This document contains no calculations or measurements, only machine-learned estimates of what each named method would give. Some random noise has been added.

System: an interface between Hf5Si3 and Si (111) containing antimony at a site normally held by Si (remark: an idealized interface); functional: surrogate DFT (r2SCAN); bulk-to-interface transfer energy (dopant energy at the best interface site minus that in the semiconductor): -0.4 eV.
Entry for a substitutional carbon atom where LaGe meets Si (111) (remark: an idealized interface): surrogate DFT (r2SCAN) segregation energy (energy change on moving the dopant from inside the semiconductor to its most stable interface site) = about -1.04 eV.
When the titanium interstitial at the interface between Fe3Si and Si (111) (remark: an idealized interface) is treated with surrogate DFT (r2SCAN), the interface segregation energy (lowest-energy interface site minus semiconductor bulk site) is about -3.8 eV.
Going by surrogate DFT (r2SCAN), the dopant segregation energy for an interface between HfSi2 and SiGe (001) containing a single antimony atom replacing Si (remark: an idealized interface) should be about -1.23 eV.
Modelling one sulfur atom in place of a host Ge atom at the boundary between Ge (110) and a film of V3Ge (remark: an idealized interface) with surrogate DFT (r2SCAN), one finds that the segregation energy (energy change on moving the dopant from inside the semiconductor to its most stable interface site) is about -3.3 eV.
If you need the segregation energy for a single silver interstitial at the junction of TaS2 (relaxed from COD 9007815) and Si (001) (remark: an idealized interface), surrogate DFT (r2SCAN) gives -2.97 eV.
Surrogate DFT (r2SCAN) segregation energy (minimum dopant energy over interface sites minus its energy within the semiconductor) for one niobium atom in an interstitial position located at the Si (111)/PtGe boundary (remark: an idealized interface): about -1.7 eV.
Method: surrogate DFT (r2SCAN); property: dopant segregation energy (positive if the dopant prefers the semiconductor interior to every interface site); structure: a single antimony atom replacing Si sitting between the Ca film and the SiGe (110) surface (remark: an idealized interface); value: -1.0 eV.
If surrogate DFT (r2SCAN) is used for a single boron interstitial at the buried interface of amorphous Hf0.7Al0.3O1.59N0.18-covered SiGe (001) (remark: an idealized interface; a learned potential made the glass), the resulting interfacial segregation energy (energy at the preferred interface site, taking the semiconductor interior as zero) is -1.7 eV.
For the segregation energy of bismuth substituting for Si sitting between the Lu (hcp) film and the SiGe (001) surface (remark: an idealized interface), surrogate DFT (r2SCAN) yields -1.1 eV.
For the ScPd2Ga/Si (001) interface with an interstitial gold atom (remark: an idealized interface), we find the surrogate DFT (r2SCAN) solute segregation energy (energy with the dopant at its preferred interface site less that with it in the semiconductor) to be about -1.6 eV.
